Values estimated by a neural network.

We ran ML-r²SCAN on Ce3RhCu in P21/c, monoclinic and found that its lowest plasma frequency is 1.32 eV.
When Cu5Ni5As12 in Pmmn, orthorhombic is calculated with ML-r²SCAN, the lowest plasma frequency is 2.94 eV.
We ran ML-r2SCAN+rVV10 on La18Zr2ScBi6 in P4mm and found that its lowest plasma frequency is 1.53 eV.
We ran ML-r²SCAN on Hf2NiLa5 in Pbam, orthorhombic and found that its lowest plasma frequency is 2.05 eV.
When LaPd2SbP in P4/nmm, tetragonal is calculated with ML-r²SCAN, the lowest plasma frequency is 2.44 eV.
We ran ML-r²SCAN on Mg4Al2ZnMo2 in R3m, rhombohedral and found that its lowest plasma frequency is 2.64 eV.
We ran ML-r²SCAN on La5Ru2Ni in I4/mcm, tetragonal and found that its lowest plasma frequency is 2.42 eV.
When Y2Sc3Au2 in C2/m, monoclinic is calculated with ML-r²SCAN, the lowest plasma frequency is 1.35 eV.
When MgIr4Si6 in I-42m, tetragonal is calculated with ML-r²SCAN, the lowest plasma frequency is 1.57 eV.
When K5CdSbTe2Pd5 in P-31m is calculated with ML-r²SCAN, the lowest plasma frequency is 0.47 eV.
When SrY2Se3 in Immm, orthorhombic is calculated with ML-r²SCAN, the lowest plasma frequency is 3.99 eV.
When Sr2RuNbO6 in P21/c, monoclinic is calculated with ML-r²SCAN, the lowest plasma frequency is 1.62 eV.
We ran ML-r²SCAN on In3Ni27Ge12SbAu18 in P63mc, hexagonal and found that its lowest plasma frequency is 2.32 eV.
When CaLaTiPd2 in R-3m, rhombohedral is calculated with ML-r²SCAN, the lowest plasma frequency is 2.13 eV.
We ran ML-r²SCAN on CrSi2Fe6 in C2/m, monoclinic and found that its lowest plasma frequency is 2.71 eV.
We ran ML-r²SCAN on Nb3WIr4 in Pmmm and found that its lowest plasma frequency is 6.03 eV.
When BaMg2Cu2Ga2 in R-3m, rhombohedral is calculated with ML-r²SCAN, the lowest plasma frequency is 3.06 eV.
We ran ML-r²SCAN on Sr2Sc3Cu4As6 in P-1, triclinic and found that its lowest plasma frequency is 1.09 eV.
We ran ML-r²SCAN on Y2ScCBi in R-3m, rhombohedral and found that its lowest plasma frequency is 3.28 eV.
When BaPtAsO6 in P312, trigonal is calculated with ML-r²SCAN, the lowest plasma frequency is 0.22 eV.
When CaSc4Mg5 in P4/mmm, tetragonal is calculated with ML-r²SCAN, the lowest plasma frequency is 2.74 eV.
When La2Sc3In4 in P21/c is calculated with ML-r²SCAN, the lowest plasma frequency is 1.15 eV.
We ran ML-r²SCAN on HfSc2Mo in P4/mmm, tetragonal and found that its lowest plasma frequency is 3.33 eV.
When HfNi4Pt in Cmmm is calculated with ML-r²SCAN, the lowest plasma frequency is 3.73 eV.
We ran ML-r²SCAN on FePtAl in Pnma, orthorhombic and found that its lowest plasma frequency is 4.17 eV.
We ran ML-r²SCAN on Ga2Ni in Cmm2, orthorhombic and found that its lowest plasma frequency is 4.44 eV.
We ran ML-r²SCAN on MgIrNb5 in P4/mmm and found that its lowest plasma frequency is 3.20 eV.
We ran ML-r²SCAN on Cu3Ga4 in C2/m and found that its lowest plasma frequency is 6.34 eV.
We ran ML-r²SCAN on ZrRh5Pd4 in P4/mmm, tetragonal and found that its lowest plasma frequency is 3.36 eV.
When NbTcAl in Amm2, orthorhombic is calculated with ML-r²SCAN, the lowest plasma frequency is 1.83 eV.
When FeNiIrZn in I-4m2, tetragonal is calculated with ML-r²SCAN, the lowest plasma frequency is 4.86 eV.
We ran ML-r²SCAN on MgTi2Pt9 in P4/mmm, tetragonal and found that its lowest plasma frequency is 3.16 eV.